| crystal | method | remark | result |
|---|---|---|---|
| In0.5Ga0.5Sb/In0.75Al0.25As0.75Sb0.25 on GaSb(001) | ML-HSE06 + SOC | this method failed a lab check | barrier height for holes going from In0.5Ga0.5Sb to In0.75Al0.25As0.75Sb0.25 0.6 eV |
| In0.3125Ga0.6875As0.3125Sb0.6875/InAs on GaSb(001) | ML-HSE06 + SOC | this method failed a lab check | barrier height for holes going from In0.3125Ga0.6875As0.3125Sb0.6875 to InAs 0.5 eV |
| InGaAs (In fraction 0.3125)/MgSeTe (Te fraction 0.3125) heterostructure, pseudomorphic on GaSb(001) | ML-HSE06 + SOC | this method failed a lab check | barrier height for holes going from In0.3125Ga0.6875As to MgSe0.6875Te0.3125 1.3 eV |
| InAsP (P fraction 0.0625)/MgS0.25Se0.6875Te0.0625 heterostructure, pseudomorphic on CdS(001) | ML-HSE06 + SOC | this method failed a lab check | barrier height for holes going from InAs0.9375P0.0625 to MgS0.25Se0.6875Te0.0625 1.6 eV |
| AlGaAs (Al fraction 0.4375)/AlP heterostructure, pseudomorphic on GaAs(110) | ML-HSE06 + SOC | this method failed a lab check | barrier height for holes going from Al0.4375Ga0.5625As to AlP 0.7 eV |
| GaAs0.5625Sb0.4375/Ge on GaAs(001) | ML-HSE06 + SOC | this method failed a lab check | barrier height for holes going from GaAs0.5625Sb0.4375 to Ge 0.0 eV |
| In0.0625Ga0.9375As0.5P0.5/MgS heterostructure, pseudomorphic on AlP0.625Sb0.375(001) | ML-HSE06 + SOC | this method failed a lab check | barrier height for holes going from In0.0625Ga0.9375As0.5P0.5 to MgS 2.3 eV |
| In0.4375Al0.5625P0.625Sb0.375/Al0.125Ga0.875As0.125Sb0.875 on InP(110) | ML-HSE06 + SOC | this method failed a lab check | barrier height for holes going from In0.4375Al0.5625P0.625Sb0.375 to Al0.125Ga0.875As0.125Sb0.875 -0.8 eV |
| Si0.875Ge0.03125Sn0.09375/Ge on Si0.5Ge0.5(001) | ML-HSE06 + SOC | this method failed a lab check | barrier height for holes going from Si0.875Ge0.03125Sn0.09375 to Ge -0.6 eV |
| Al0.1875Ga0.8125N/Cd0.25Zn0.75O on In0.375Ga0.625N(0001) | ML-HSE06 + SOC | this method failed a lab check | barrier height for holes going from Al0.1875Ga0.8125N to Cd0.25Zn0.75O -0.1 eV |
| In0.375Ga0.625As0.625P0.375/Al0.5625Ga0.4375As0.625P0.375 heterostructure, pseudomorphic on Ge(001) | ML-HSE06 + SOC | this method failed a lab check | barrier height for holes going from In0.375Ga0.625As0.625P0.375 to Al0.5625Ga0.4375As0.625P0.375 0.3 eV |
| In0.3125Al0.5Ga0.1875As/InAlAs (In fraction 0.75) heterostructure, pseudomorphic on InP(001) | ML-HSE06 + SOC | this method failed a lab check | barrier height for holes going from In0.3125Al0.5Ga0.1875As to In0.75Al0.25As -0.1 eV |
| CdSe/HgCdSe (Hg fraction 0.125) heterostructure, pseudomorphic on GaSb(001) | ML-HSE06 + SOC | this method failed a lab check | barrier height for holes going from CdSe to Hg0.125Cd0.875Se -0.1 eV |
| Al0.0625Ga0.9375P0.625Sb0.375/Ge heterostructure, pseudomorphic on GaAs(001) | ML-HSE06 + SOC | this method failed a lab check | barrier height for holes going from Al0.0625Ga0.9375P0.625Sb0.375 to Ge -0.3 eV |
| In0.1875Ga0.8125As/AlAs0.875P0.125 on GaAs(001) | ML-HSE06 + SOC | this method failed a lab check | barrier height for holes going from In0.1875Ga0.8125As to AlAs0.875P0.125 0.7 eV |
| GaSb/Al0.625Ga0.375As0.8125P0.1875 heterostructure, pseudomorphic on InAs(001) | ML-HSE06 + SOC | this method failed a lab check | barrier height for holes going from GaSb to Al0.625Ga0.375As0.8125P0.1875 0.7 eV |
| In0.5Ga0.5As0.3125P0.6875/CdS0.4375Se0.1875Te0.375 heterostructure, pseudomorphic on InP(001) | ML-HSE06 + SOC | this method failed a lab check | barrier height for holes going from In0.5Ga0.5As0.3125P0.6875 to CdS0.4375Se0.1875Te0.375 0.1 eV |
| Al0.875Ga0.125P0.5625Sb0.4375/Si0.75Ge0.25 on GaAs(110) | ML-HSE06 + SOC | this method failed a lab check | barrier height for holes going from Al0.875Ga0.125P0.5625Sb0.4375 to Si0.75Ge0.25 -0.1 eV |
| In0.3125Ga0.6875As0.6875P0.3125/AlGaAs (Al fraction 0.0625) heterostructure, pseudomorphic on InP(001) | ML-HSE06 + SOC | this method failed a lab check | barrier height for holes going from In0.3125Ga0.6875As0.6875P0.3125 to Al0.0625Ga0.9375As -0.1 eV |
| AlGaN (Al fraction 0.1875)/In0.125Al0.4375Ga0.4375N heterostructure, pseudomorphic on AlN(10−10) | ML-HSE06 + SOC | this method failed a lab check | barrier height for holes going from Al0.1875Ga0.8125N to In0.125Al0.4375Ga0.4375N 0.0 eV |
| GaAsSb (Sb fraction 0.6875)/AlGaSb (Al fraction 0.1875) heterostructure, pseudomorphic on GaAs0.5625Sb0.4375(110) | ML-HSE06 + SOC | this method failed a lab check | barrier height for holes going from GaAs0.3125Sb0.6875 to Al0.1875Ga0.8125Sb -0.2 eV |
| AlAsSb (Sb fraction 0.625)/GaSb heterostructure, pseudomorphic on InP(110) | ML-HSE06 + SOC | this method failed a lab check | barrier height for holes going from AlAs0.375Sb0.625 to GaSb -0.8 eV |
| GaP/In0.5Al0.25Ga0.25P heterostructure, pseudomorphic on Zn0.375Mg0.625S(001) | ML-HSE06 + SOC | this method failed a lab check | barrier height for holes going from GaP to In0.5Al0.25Ga0.25P 0.1 eV |
| InP/InAs0.75Sb0.25 on InAs(001) | ML-HSE06 + SOC | this method failed a lab check | barrier height for holes going from InP to InAs0.75Sb0.25 -0.6 eV |